aluminium antimonide (AlSb) in P63mc, (10-10) surface plane, from the bulk band edges
functional: ML-DFT-HSE06
E_vac − E_VBM: 5.09 eV

(001) Y2LaRb3S6 surface in C2/m, from the bulk band edges
functional: ML-r2SCAN+rVV10
E_vac − E_VBM: 2.16 eV

Mg5Mo2O8 in I4/mmm, (101) surface, from the bulk band edges
functional: ML-DFT-HSE06
E_vac − E_VBM: 4.01 eV

(001) SiCaP2 surface in I-42d, from the bulk band edges
functional: ML-DFT-HSE06
E_vac − E_VBM: 5.26 eV

Sr7CaBi8Te20 in P-1, (01-1) surface, from the bulk band edges
functional: ML-DFT-HSE06
E_vac − E_VBM: 5.13 eV

tristrontium diarsenide (Sr3As2) in Cmcm, (010) surface plane, from the bulk band edges
functional: ML-DFT-r2SCAN
E_vac − E_VBM: 3.08 eV

(10-14) GdTlO2 surface in R-3m, from the bulk band edges
functional: ML-r2SCAN+rVV10
E_vac − E_VBM: 4.27 eV

Y2O2(CO3) in Cmcm, (010) surface, from the bulk band edges
functional: ML-DFT-r2SCAN
E_vac − E_VBM: 7.28 eV

Sr2TeS in R-3m, (10-17) surface, from the bulk band edges
functional: ML-DFT-r2SCAN
E_vac − E_VBM: 4.59 eV

(10-17) Ba2TeSe surface in R-3m, from the bulk band edges
functional: ML-r2SCAN+rVV10
E_vac − E_VBM: 4.66 eV

Sr3Ca2Si2N6 in C2/c, (110) surface, from the bulk band edges
functional: ML-DFT-HSE06
E_vac − E_VBM: 2.65 eV

(116) GaIn2As3 surface in I-4m2, from the bulk band edges
functional: ML-r2SCAN+rVV10
E_vac − E_VBM: 5.01 eV